## TiPt8–3C-SiC(110) interface
ML-r²SCAN results
interface energy: 0.7 J/m²

## ZrRu2–4H-SiC(0001) interface
ML-r²SCAN results
interface energy: 0.9 J/m²